Estimated by a model fitted to DFT

When the Cu interstitial complexed with the Mn interstitial in alpha-alumina (R3̄c) is calculated with ML-predicted HSE06 (remark: shallow levels aren't counted), the charge-state transition level (+5/+4) referenced to the VBM is 1.07 eV. We ran ML-predicted HSE06 on a Cd atom occupying a Hf lattice site complexed with a La atom occupying a Hf lattice site in m-hafnium oxide (remark: shallow levels aren't counted) and found that its charge-state transition level (−1/−3) referenced to the VBM is 1.7 eV.